Estimates, from a fitted model

# ML-estimated modulus of compression [GPa]; ML-estimated Debye temperature [K]; ML-estimated heat of formation [eV/atom]; ML-estimated shear modulus [gigapascals]; ML-estimated coefficient of thermal expansion [10⁻⁶/K]
Cl4 Cs1 Dy1 = 19, 160, -2.57, 8.5, 28
Ce0.02Zr0.98C0.97 = 220, 692, -1.06, 163, 7.1
Ba1 Mn2 O8 P2 = 69, 416, -2.74, 40.1, 13
Al4 Er1 Fe3 O12 = 220, 680, -2.83, 106, 7.9
KSiBO4 = 74, 611, -2.87, 51, 14
B3O5 = 52, 671, -2.63, 54, 17
Cu2SiO4 = 100, 479, -1.79, 54, 9
VHO2 = 130, 592, -2.04, 68, 13